To the reader: each result here is what a machine-learned model estimates the named functional would give, not a calculation or measurement. Some random noise has been added.

Here the binding energy (energy released when two neutral defects form a neutral pair) for substitutional Ba on the Si site and the Cd_Si substitutional defect in adjacent positions in the zircon, ZrSiO4 lattice is given by ML-HSE06 as 0.7 eV.
ML-HSE06 puts the capture energy (drop in energy on adding one neutral interstitial to the neutral cluster) for a monovacancy with three B substituted in its first shell in silicon after capturing the O_i defect at about 2.01 eV.
With ML-r2SCAN, the relaxed separation work for Cu(001) deposited over a sheet density of 1.4e15 B atoms per cm² on corundum-type Al2O3(11-20) (remark: not checked against measurements) is about 0.8 J/m².
Using ML-HSE06, we find that the neutral binding energy (referenced to the two isolated neutral defects, positive if pairing is favoured) for an interstitial Ta atom and substitutional Bi on the In site side by side in bixbyite In2O3 is about 1.5 eV.
The ML-HSE06 prediction for the pair dissociation energy (energy needed to split the neutral pair into isolated neutral defects) of a complex of C at a site normally held by P and Mn occupying one Ga site at nearest-neighbour separation in GaP (F-43m) is 0.77 eV.
Entry for an interstitial Pd atom paired with Bi at a site normally held by S at nearest-neighbour distance in ZnS (F-43m): ML-HSE06 binding energy (energy released when two neutral defects form a neutral pair) = about 2.6 eV.
The ML-HSE06 prediction for the pair binding energy (neutral charge states, negative if unbound) of one Pd atom in an interstitial position next to a vacant Si site in β-Si3N4 is 6.94 eV.
For the energy of segregation (dopant at the optimal interface site minus dopant in the semiconductor) of an interstitial Zr atom at the buried interface of Lu5Si3-covered Si(001) (remark: an idealized interface), ML-r2SCAN yields -2.3 eV.
The entry for the nearest-neighbour pair of one Pd atom in an interstitial position and interstitial S in diamond records the ML-HSE06 neutral complex binding energy as 4.00 eV.
The table lists the ML-r2SCAN interface segregation energy (lowest-energy interface site minus semiconductor bulk site) for an interface between Ni2Ge and Si(110) containing the As-on-Si substitution (remark: an idealized interface) as -0.9 eV.
Q: What is the ML-HSE06 incremental binding energy (separate cluster and interstitial minus the combined complex, all neutral) for the defect in silicon made by adding an interstitial Mn atom to the Te2V cluster? A: 2.2 eV.
The defect binding energy (pair and separate parts all uncharged, positive means bound) that ML-HSE06 assigns to the Al_Si substitutional defect paired with substitutional Sc at nearest-neighbour distance in silicon is 1.1 eV.
In the case of the first-neighbour pair formed by a single Mo interstitial and the Zr_i defect in rutile GeO2 (remark: all defects neutral), the pairwise binding energy from ML-HSE06 is 0.8 eV.
